Approximate values from a learned model (not first-principles results)

We ran ML-r2SCAN+rVV10 with HSE06 band edges on a film of cubic NbRuSb(100) on tetragonal MgF₂(100) and found that its valence offset (film less substrate) is 6.6 eV.

When a film of cubic BaO(100) on tetragonal ZnAl₂Te₄(100) is calculated with ML-r2SCAN+rVV10 with HSE06 band edges, the valence offset (film less substrate) is 0.9 eV.

When a film of triclinic Bi₄O₇(010) on orthorhombic Cu₃AsS₄(010) is calculated with ML-r2SCAN+rVV10 with HSE06 band edges, the valence offset (film less substrate) is -0.6 eV.

We ran ML-r2SCAN+rVV10 with HSE06 band edges on a film of monoclinic Nb₂O₅(111) on orthorhombic SiS₂(100) and found that its valence offset (film less substrate) is -1.2 eV.

We ran ML-r2SCAN+rVV10 with HSE06 band edges on a film of cubic LiH(100) on monoclinic LaTaO₄(001) and found that its valence offset (film less substrate) is 2.0 eV.

We ran ML-r2SCAN+rVV10 with HSE06 band edges on a film of trigonal SiO₂(101̄0) on tetragonal CaO₂(001) and found that its valence offset (film less substrate) is -1.6 eV.

We ran ML-r2SCAN+rVV10 with HSE06 band edges on a film of tetragonal InGaSb₂(100) [zincblende (110)] on trigonal Pr₂O₃(011̄1) (remark: 4f levels left out) and found that its valence offset (film less substrate) is 2.9 eV.

When a film of cubic CsAu(100) on AgRhO₂(011̄2) [R3̄m] is calculated with ML-r2SCAN+rVV10 with HSE06 band edges, the valence offset (film less substrate) is 0.2 eV.

We ran ML-r2SCAN+rVV10 with HSE06 band edges on a film of rhombohedral CuAlO₂(011̄2) on cubic RuSe₂(100) and found that its valence offset (film less substrate) is -0.1 eV.

When a film of tetragonal AgAlTe₂(110) on cubic ZnSe(110) is calculated with ML-r2SCAN+rVV10 with HSE06 band edges, the valence offset (film less substrate) is 0.7 eV.

When a film of orthorhombic YCuS₂(100) on monoclinic SrSiO₃(101̄) is calculated with ML-r2SCAN+rVV10 with HSE06 band edges, the valence offset (film less substrate) is 3.1 eV.

We ran ML-r2SCAN+rVV10 with HSE06 band edges on Pm-3m KMgF3(100) on F-43m AlAs(110) and found that its valence offset (film less substrate) is -5.1 eV.

We ran ML-r2SCAN+rVV10 with HSE06 band edges on P4/nmm CaHI(001) on Fd-3m Ge(110), fit 2 and found that its valence offset (film less substrate) is -2.2 eV.

We ran ML-r2SCAN+rVV10 with HSE06 band edges on a film of monoclinic Al₂Ge₂O₇(110) on tetragonal Zr₃GeO₈(103), fit 2 and found that its valence offset (film less substrate) is -0.3 eV.

We ran ML-r2SCAN+rVV10 with HSE06 band edges on a film of orthorhombic K₂Se₃(010) on tetragonal GeO₂(100) and found that its valence offset (film less substrate) is 3.1 eV.

When a film of tetragonal AlGaAs₂(001) [zincblende (100)] on tetragonal In₂S₃(001) is calculated with ML-r2SCAN+rVV10 with HSE06 band edges, the valence offset (film less substrate) is 1.3 eV.